Surrogate-model predictions

Calculations on the complex formed by a substitutional P impurity at the N site and a substitutional Y impurity at the Ga site in hexagonal gallium(III) nitride with ML-estimated HSE06 (remark: shallow levels aren't counted) yield a (1+/0) donor level above the valence band of 0.42 eV.
With estimated HSE06, we obtain for the complex formed by a substitutional Ti impurity at the Ga site and a substitutional W impurity at the Ga site in beta-gallium(III) oxide (remark: shallow levels aren't counted) a (3+/2+) triple donor level above the valence band of 2.06 eV.
With ML-estimated HSE06, we obtain for the complex formed by a substitutional Ga impurity at the P site and a substitutional Nb impurity at the In site in zinc-blende indium(III) phosphide [F4̄3m] (remark: shallow levels aren't counted) a (1+/0) donor level above the valence band of 0.44 eV.
With ML-HSE06, we obtain for the complex formed by a substitutional Se impurity at the O site and interstitial Cu in monoclinic hafnia (remark: shallow levels aren't counted) a (1+/1-) transition level above the valence band of 4.73 eV.
Calculations on the complex formed by a substitutional P impurity at the O site and a substitutional Y impurity at the In site in IGZO [P2/m] (ordered mixed crystal) with ML-estimated HSE06 (remark: shallow levels aren't counted) yield a (3+/1+) transition level above the valence band of 1.46 eV.
With ML-predicted HSE06, we obtain for Zn on B's site next to a vacancy of B in h-BN [P63/mmc] (remark: shallow levels aren't counted) a (1-/2-) double acceptor level above the valence band of 3.36 eV.
Calculations on Cd on Sc's site next to interstitial Fe in cubic Sc2O3 [Ia-3] with ML-predicted HSE06 (remark: shallow levels aren't counted) yield a (3+/2+) triple donor level above the valence band of 0.19 eV.
With ML-HSE06, we obtain for the complex formed by a substitutional Nb impurity at the Al site and interstitial O in wurtzite aluminum nitride (remark: shallow levels aren't counted) a (2+/0) transition level above the valence band of 1.74 eV.
Calculations on the complex formed by substitutional Cl and interstitial H in diamond-cubic germanium [Fd3̄m] with ML-HSE06 (remark: shallow levels aren't counted) yield a (2+/1+) double donor level above the valence band of 0.39 eV.
With estimated HSE06, we obtain for the complex formed by a substitutional Cd impurity at the Sn site and a substitutional Y impurity at the Sn site in cassiterite (stannic oxide) (remark: shallow levels aren't counted) a (1-/2-) double acceptor level above the valence band of 1.48 eV.
Calculations on the complex formed by substitutional B and interstitial vanadium in c-silicon with surrogate HSE06 (remark: shallow levels aren't counted) yield a (1+/0) donor level above the valence band of 0.83 eV.
Calculations on La on Be's site next to Re on Be's site in wurtzite BeO [P63mc] with surrogate HSE06 (remark: shallow levels aren't counted) yield a (2+/1+) double donor level above the valence band of 5.43 eV.